# Surrogate-model predictions for real and hypothetical materials (not calculations)

1L WSi2N4 supported on Co (10-10)
functional: ML-r2SCAN+rVV10
work per unit area to rigidly separate the interface: 0.54 J m⁻²

monolayer GaS on NiSi2(110)
functional: ML-r2SCAN+rVV10
work per unit area to rigidly separate the interface: 0.31 J m⁻²

monolayer PdS2 on CoSi2(111)
functional: ML-r2SCAN+rVV10
work per unit area to rigidly separate the interface: 1.14 J m⁻²

1L BiOI supported on Ga (010)
functional: ML-r2SCAN+rVV10
work per unit area to rigidly separate the interface: 0.26 J m⁻²

1L WSSe (S side down) supported on Rh (111)
functional: ML-r2SCAN+rVV10
work per unit area to rigidly separate the interface: 1.43 J m⁻²

monolayer SnS on Cu(110)
functional: ML-r2SCAN+rVV10
work per unit area to rigidly separate the interface: 1.42 J m⁻²

1L α-In2Se3 (octahedral In down) supported on Y (0001)
functional: ML-r2SCAN+rVV10
work per unit area to rigidly separate the interface: 6.05 J m⁻²

monolayer WSSe (S side down) on Tl(0001)
functional: ML-r2SCAN+rVV10
work per unit area to rigidly separate the interface: 0.45 J m⁻²